{"compound": "Ba3ScSb3", "space_group": "R3c", "method": "ML-r²SCAN+rVV10", "me* [m_0]": 1.5}
{"compound": "ScRhCl6", "space_group": "P4_2/m", "method": "ML-HSE06 with spin-orbit coupling where it matters, over all directions", "me* [m_0]": 2.3}
{"compound": "Au14H15FBr2O2S", "space_group": "P-1", "method": "ML-r²SCAN+rVV10", "me* [m_0]": 0.6}
{"compound": "Al2TeSe2", "space_group": "I4_1md", "method": "ML-r²SCAN, without spin-orbit coupling, over all directions", "me* [m_0]": 0.5}
{"compound": "MgGeN2", "space_group": "I-42d", "method": "ML-r²SCAN+rVV10", "me* [m_0]": 0.27}
{"compound": "RbGa3Te4", "space_group": "Cm", "method": "ML-r²SCAN+rVV10", "me* [m_0]": 0.3}
{"compound": "C14H12Cl2OS", "space_group": "P1", "method": "ML-r²SCAN+rVV10", "me* [m_0]": 6}
{"compound": "KMgAg2RhF8", "space_group": "Cc", "method": "ML-DFT (r2SCAN)", "me* [m_0]": 2.3}